Predictions of a model fitted to DFT for known or invented materials:

compound; theory; remark; Schottky barrier Φn [eV]
single-layer BiOI contacted by Cd(10-10); ML-r2SCAN+rVV10 with HSE06 band edges; this method failed a lab check; -0.4